A fitted model's guesses for known or invented materials

[ML-r²SCAN+U] GaCrO₃ [Pnma, orthorhombic], temp. 300 K: isotopically pure lattice thermal conductivity = 9 W/(m K)
[ML-r²SCAN+rVV10] Al5AsTe2 [I-42m]: bulk modulus = 50 GPa
[ML-HSE06+SOC] junction between InP₁₋ₓSbₓ (x = 0.9375) and HgₓCd₁₋ₓTe (x = 0.375) on a (110) CdTe substrate (remark: this method failed a lab check): hole barrier from the first layer into the second = 0.4 eV
[ML-r²SCAN+rVV10 with HSE06 band edges] trirutile ZnSb₂O₆ (101)/rhombohedral InGaZnO₄ (112̄0) heterostructure: valence offset (film less substrate) = -0.9 eV
[ML-r²SCAN+rVV10 with HSE06 band edges] Cu₃Au (111) coating on rock salt-type LiCl (110): electron barrier = 4.1 eV
[ML-DFT-r2SCAN] ScNi₂/CdZnTe₂ (110): interface energy = 0.4 J/m²
[ML-r²SCAN+rVV10] ML ZrNCl on an Ag (111) electrode: unrelaxed work of separation = 0.4 J/m²
[ML-r²SCAN+rVV10] Hf₄PdMg [P4̄2₁m, tetragonal]: estimated band gap = 0.0 eV
[ML-r²SCAN with hybrid band edges] film of La₀.₅Si₀.₅O₁.₅N₀.₁₇ on GaSb (remark: a learned potential made the glass; this method failed a lab check): electron barrier = 2.8 eV
[ML-DFT-r2SCAN] ZrO₂ with a crystalline NiW overlayer (remark: a learned potential made the glass): unrelaxed work of separation = 3.1 J/m²
[ML-r²SCAN, quasi-harmonic to first order] CaMnFeGe2 [P4/nmm]: mean linear thermal expansion at 300 K by r2SCAN = 15 10⁻⁶/K
[ML-DFT-r2SCAN] CsRb₂KV₂O₇ [P1, triclinic], (101) face, from the bulk band edges: ionization potential = 5.1 eV
[ML-DFT-r2SCAN] CaO₂ [Pa3̄, cubic], (210) face, from the bulk band edges: ionization potential = 4.9 eV
[ML-r²SCAN+rVV10] cubic PbTiO₃ (100) on a tetragonal TiAl₃ (001) substrate (remark: this method failed a lab check): work of separation = 2.8 J/m²
[an ML model of a dielectric-dependent hybrid+SOC] junction between CaₓPb₁₋ₓHfO₃ (x = 0.5) and SrSnO₃ on a (001) Ca₀.₅Pb₀.₅Zr₀.₅Ge₀.₅O₃ substrate (remark: this method failed a lab check): hole barrier from the first layer into the second = 1.9 eV
[ML-DFT-r2SCAN] LuRhO₃ perovskite: static dielectric constant = 18